Estimated by a model fitted to DFT

At the ML-estimated r²SCAN+rVV10 level, P4/nmm PrOBr (001) covered by Im3̄m Na (110) (remark: this method failed a lab check: work of separation) shows a work of separation (WoS) of 0.25 J m⁻².